Approximate values from a learned model for possibly hypothetical materials (not calculations).

| compound | space group | system | functional | remark | result |
|---|---|---|---|---|---|
| TiTeS | P3m1, No. 156 | (01-12) slab | ML-r2SCAN+rVV10 | - | surface energy 0.37 J/m² |
| LuMg5Sn2Pd3Pb2 | C2/m, No. 12 | (201) slab | ML-r2SCAN+rVV10 | - | work function Φ 3.91 eV |
| orthorhombic copper germanide (001)/indium monoselenide (0001) [P63/mmc] | - | - | ML-r2SCAN+rVV10 | this method failed a lab check | separation work 0.41 J/m² |
| RuZr/hafnium silicate stack | - | - | ML-DFT (r2SCAN) | a learned potential made the glass | rigid work of separation 2.27 J/m² |
| TaNb4C4 | C2/m | - | ML-r2SCAN, quasi-harmonic to first order | - | mean linear thermal expansion coefficient at 300 K from r2SCAN 5.1 ×10⁻⁶ K⁻¹ |
| RbYO2 | P63/mmc, No. 194 | - | ML-r2SCAN0 | - | low-frequency dielectric constant 12.4 |
| CaPd2Zr2 | I4/mmm, No. 139 | (110) slab | ML-DFT (r2SCAN) | - | surface energy 1.26 J/m² |
| Ga in Ag at 550 K | - | - | ML-DFT (r2SCAN) | - | intergranular segregation free energy -0.19 eV |
| CsFeOsO6 | Pm | - | ML-r2SCAN+U and HSE06 | - | low-frequency dielectric constant 14.1 |
| non-crystalline Si-Mg-B-O-N (cation ratio Si:Mg:B = 64:25:11, N/(N+O) = 0.61) | - | - | ML-r2SCAN with HSE06's shift | a learned potential made the glass; this method failed a lab check | estimated Tauc bandgap E_g 4.89 eV |
| SiGeAsSe4S | P21, No. 4 | - | ML-HSE06 with spin-orbit coupling where it matters, averaged at 300 K, over all directions | - | average effective mass of holes with the HSE06 hybrid functional 1.38 m0 |
| tetragonal niobium arsenide (101)/rhombohedral barium titanate (11-20) | - | - | ML-r2SCAN+rVV10 with HSE06 band edges | this method failed a lab check | n-type barrier height 0.19 eV |
| YbPrO3/single-layer molybdenum ditelluride stack | - | - | ML-r2SCAN with hybrid band edges | a learned potential made the glass; this method failed a lab check; 4f levels left out | electron barrier height 2.88 eV |
| V2Ga5 on Si(001), with segregated Be | - | - | ML-r2SCAN with HSE06 band edges | this method failed a lab check | n-type barrier height 0.52 eV |
| Cu2BeSiTe4 | I-42m, No. 121 | Cu vacancy | ML-hybrid DFT (HSE06) | further charges may be stable | acceptor ionization energy (0/-) 0.03 eV |
| amorphous As85La15 oxide | - | - | an ML model of a learned potential | - | density 4.00 g/cc |
| Nb3GaSbRh3O16 | I41md, No. 109 | - | ML-DFT (r2SCAN) | - | effective mass of a hole (m*_h) 4.1 m0 |
| K6CoS4 | P63mc, No. 186 | - | ML-r2SCAN+rVV10 and HSE06 | - | low-frequency dielectric constant 6.54 |
| RhAsO | P21, No. 4 | neutral O vacancy, O-rich | ML-r2SCAN+rVV10 | - | formation energy E_f 3.71 eV |
| InHg2LaS4 | I-4, No. 82 | - | ML-GW (G₀W₀@HSE06) | - | estimated band gap 1.49 eV |
| BaCaZnBi2 | Cmc21, No. 36 | Ca_Ba–Ba_Ca double antisite, charge: 0 | ML-r2SCAN+rVV10 | - | total energy change on exchanging the positions of two nearby atoms 0.57 eV |
| PtTl2 | I4/mcm, No. 140 | (100) slab | ML-RPBE | - | *CO adsorption energy ΔE from RPBE -0.80 eV |
| ZrPtAu2 | Pmmn | - | ML-DFT (r2SCAN) | - | Drude plasma frequency 4.27 eV |
| dizirconium oxide phosphate (Zr2O(PO4)2) | Cmce, No. 64 | (100) slab, from the bulk band edges | ML-DFT (r2SCAN) | - | VBM depth below vacuum 8.12 eV |